Task: estimate the ML-r2SCAN+rVV10 result for the TaSe$_{4}$I homobilayer (remark: this method failed a lab check).
Answer: work of separation 0.271 J/m2

Q: What does ML-r2SCAN+rVV10 give for the FrCPdO$_{3}$F$_{3}$ homobilayer (remark: this method failed a lab check)?
A: The work of separation is 0.275 J/m2.